Calculated results with some random noise added

| compound | symmetry | case | method | remark | result |
|---|---|---|---|---|---|
| beta-Si3N4 | P63/m | N vacancy | approximate HSE | - | transition level above valence band (+1/0) 2.75 eV |
| anatase (titania) | - | H_{i}–V_{O} | approximate HSE | the atom fills the vacancy | binding energy (positive if they attract) (v_O(+2) + H_i(+1) + 2 e⁻ → v_O–H_i(+1)) 0.96 eV |
| zircon-type ZrSiO4 | - | Zn_{i} migration, +2 charge state | approximate r²SCAN | - | migration barrier (along [0 0 1]) 0.14 eV |
| gallium(III) nitride | - | Ti_{i} migration, +3 charge state, unpaired electrons: 1 | approximate r²SCAN | - | migration barrier (within the (0 0 1) plane) 1.71 eV |
| gallium(III) arsenide | - | Zn_{Ga}–B_{Ga} | approximate HSE | - | binding energy (positive if they attract) (B_Ga(0) + Zn_Ga(-1) → B_Ga–Zn_Ga(-1)) -0.01 eV |
| monoclinic hafnia | P2_1/c | H_{i}–La_{Hf} | approximate HSE | - | binding energy (positive if they attract) (La_Hf(0) + H_i(+1) → La_Hf–H_i(+1)) 0.17 eV |
| Ni | Fm-3m | Nb migration by the vacancy mechanism, fcc, on Ni's site, paired with a vacancy of Ni | approximate r²SCAN | - | migration barrier (in all three dimensions) 1.13 eV |
| aluminum nitride | - | S_{N}–Li_{Al} | approximate HSE | - | binding energy (positive if they attract) (Li_Al(+1) + S_N(+1) → Li_Al–S_N(+2)) 0.96 eV |